Machine-learning estimates, not calculations

| formula | functional | remark | work of separation [J m⁻²] |
|---|---|---|---|
| In(001) with a PdCoO₂(011̄2) overlayer | surrogate r2SCAN+rVV10 | - | 1.61 |
| Au₂O₃(010) with a ZrTe(101̄1) overlayer | surrogate r2SCAN+rVV10 | this method failed a lab check: work of separation | 6.63 |
| LaFeO₃(100) with a Pd₄Se(100) overlayer | surrogate r2SCAN+rVV10 | this method failed a lab check: work of separation | 1.53 |
| Cmcm KCuO2(010) on I-42d CdSiAs2(110) | surrogate r2SCAN+rVV10 | - | 0.28 |